Estimates, from a fitted model

# ML-estimated static relative permittivity; ML-estimated atomic volume [Å³]; ML-estimated thermal conductivity [W/(m K)]
Sr2ZnTeSe6 is 14.6 27.2 0.58
Mn(CrH4)H is 14.8 7.55 4.36
Na3La3B4O12 [P63mc] is 11.9 12.70 1.84
GaVO4 is 10.5 11.91 3.86
HCaIO is 7.7 20.4 2.28
Nb12O33W is 44.6 13.83 2.63
HoIO4 [I41/amd] is 11.2 14.77 1.91
KNdTa2O7 is 41.4 14.40 1.58
CsSbO3 is 9.3 18.60 2.54
MgPdP2O7 is 6.5 11.77 4.94
Na2FeF4 [I4/mmm, No. 139] is 6.9 12.62 2.33
NiW0.25Mo0.75O4 is 12.5 11.05 3.12
CrAgBiMoO8 is 24.2 13.36 1.08
KDyV4O12 is 10.8 14.83 2.60
TbNbSnO6 is 20.0 12.62 2.94
H2Gd2Ti3O10 is 39.5 10.93 1.81
HoCu2O4 is 13.8 10.95 3.85
Cu1.98Mn0.02O is 7.6 12.90 4.73
RbNi2P3O10 is 6.2 12.72 3.38
NdTiNbO6 is 34.7 12.72 2.06
KZn2B3O7 is 6.1 12.37 3.13
La2MnBaO6 is 24.7 14.34 1.76
Bi0.4Y0.6PO4 is 15.2 13.04 2.24
Rb3.98Na0.02Br2O is 7.6 36.1 0.79
CuBrCl is 6.7 23.9 1.71
MnCdO2 is 17.1 12.06 4.92
Yb2Ti2Bi2Ta2O15 is 68 12.42 1.81
Cd0.4Hg0.6N2 is 11.1 18.50 1.98
Ca2Si4TiO12 is 9.6 12.09 3.26
AgBiTeO is 88 21.3 0.61
Bi2SBr2O11 is 19.0 15.10 0.96
AgZnVO4 is 9.6 12.97 1.20